1. TlZnPS in R3m: ML-r2SCANh formation enthalpy -0.4 eV atom⁻¹
2. KC₆O₃SmH₂Cl₂ in P-1, potassium diffusion via vacancies, ion charge: 1, path: the easiest: ML-r2SCAN+rVV10 on a learned potential's paths migration energy ΔE_m 0.7 eV
3. Pd(111)/ZrC(110) interface: ML-r2SCAN+rVV10 (remark: this method failed a lab check) interfacial work of separation 4.4 J/m²
4. Al₂GeS in I-42d: an ML model of an optimally tuned hybrid predicted energy gap 2.0 eV
5. Sc2MgPt4Zn in P4/mmm: ML-r²SCAN predicted energy gap 0.0 eV
6. HgMo(SO4)2 in R-3: ML-r2SCAN+U and HSE06 static k value 12
7. Na3UV2S6 in C2/m, V vacancy, in the growth that favours it most: ML-r2SCAN with HSE06 band edges (remark: further charges may be stable) defect formation energy with E_F halfway between the VBM and CBM 0.9 eV
8. CuPd(110)/Mg₂SiO₄(100) interface: ML-r2SCAN+rVV10 with HSE06 band edges Φ_Bn 3.8 eV
9. Pnma LaGaO3(110) on Fm-3m MgSe(100), fit 2: ML-r2SCAN+rVV10 (remark: this method failed a lab check) interfacial work of separation 1.0 J/m²
10. AmSiIr6S5 in Cm, (110) surface: ML-r²SCAN work function 4.8 eV
11. Ag₈BaS₅ in P2₁/m: ML-r²SCAN CBM effective mass 0.22 m0
12. C2/m NiPS3(001) on P-3m1 Sc2C(0001), fit 2: ML-r2SCAN+rVV10 (remark: this method failed a lab check) interfacial work of separation 2.8 J/m²